Machine-learning estimates, not calculations

Within ML-estimated HSE06, a fluorine interstitial neighboring a sodium interstitial (F_i–Na_i) in monoclinic hafnia is found to have a pairing energy for F_i′ + Na_i^{•} → (F_i-Na_i)^{×} (positive if bound) of 0.67 eV.